{"compound": "Tl3AlS3", "space_group": "P21/m", "method": "ML-r²SCAN", "zero-point vibrational energy (ZPVE) [meV atom⁻¹]": 27.3}